Machine-learning estimates for possibly hypothetical materials (not first-principles results):

With ML-DFT (r2SCAN), we obtain for ZnRhPd₃ (#11) an E_coh of 4.0 eV atom⁻¹.

Calculations on MgScGa₂ (#166) with ML-DFT (r2SCAN) yield an E_coh of 3.3 eV atom⁻¹.

With ML-r2SCAN+rVV10, we obtain for GaLaSeS₂ (#36) an E_coh of 4.8 eV atom⁻¹.

With ML-DFT (r2SCAN), we obtain for NbScO₄ (#13) an E_coh of 7.0 eV atom⁻¹.

Calculations on SbS3 (Cmcm) with ML-r2SCAN+rVV10 yield an E_coh of 3.0 eV atom⁻¹.

Calculations on Pd₂La₂S₅ (#38) with ML-r2SCAN+rVV10 yield an E_coh of 5.2 eV atom⁻¹.

Calculations on Bi₂Sc₄N (#139) with ML-DFT (r2SCAN) yield an E_coh of 4.7 eV atom⁻¹.

With ML-DFT (r2SCAN), we obtain for Bi₇Nb₃Hf₃Tm₅ (#99) an E_coh of 4.7 eV atom⁻¹.

Calculations on WNa₅O₆ (#12) with ML-DFT (r2SCAN) yield an E_coh of 4.5 eV atom⁻¹.

Calculations on InDyRb₂Se₄ (#121) with ML-DFT (r2SCAN) yield an E_coh of 3.8 eV atom⁻¹.

With ML-DFT (r2SCAN), we obtain for ZnAuZr₄ (#123) an E_coh of 5.0 eV atom⁻¹.

With ML-DFT (r2SCAN), we obtain for Au₄GaSc₁₁Y₁₀ (#123) an E_coh of 4.3 eV atom⁻¹.

Calculations on Pd6S (Pnma) with ML-DFT (r2SCAN) yield an E_coh of 4.1 eV atom⁻¹.

With ML-DFT (r2SCAN), we obtain for Sn₃CoHf₅ (#156) an E_coh of 5.6 eV atom⁻¹.

Calculations on TaLi₈O₆ (#2) with ML-DFT (r2SCAN) yield an E_coh of 4.7 eV atom⁻¹.

Calculations on Ga4ReAg2 (P4/nmm) with ML-DFT (r2SCAN) yield an E_coh of 3.5 eV atom⁻¹.

Calculations on Al₃AgY₄ (#123) with ML-DFT (r2SCAN) yield an E_coh of 4.2 eV atom⁻¹.

Calculations on Sn₅Tl₁₂Se₁₂S₂ (#119) with ML-r2SCAN+rVV10 yield an E_coh of 3.2 eV atom⁻¹.

Calculations on ScGa₃Pt₂ (#65) with ML-DFT (r2SCAN) yield an E_coh of 4.8 eV atom⁻¹.

Calculations on Sc₄NiSi₂Ga (#166) with ML-DFT (r2SCAN) yield an E_coh of 4.8 eV atom⁻¹.

With ML-DFT (r2SCAN), we obtain for Sn₂Ag₆Mg (#136) an E_coh of 2.8 eV atom⁻¹.

With ML-DFT (r2SCAN), we obtain for Hf5VRu6 (Immm) an E_coh of 6.9 eV atom⁻¹.

With ML-DFT (r2SCAN), we obtain for Sr₂Sb₂Ga (#127) an E_coh of 3.2 eV atom⁻¹.

With ML-r2SCAN+rVV10, we obtain for Ba₂₅Fr₂H₅₂ (#121) an E_coh of 2.8 eV atom⁻¹.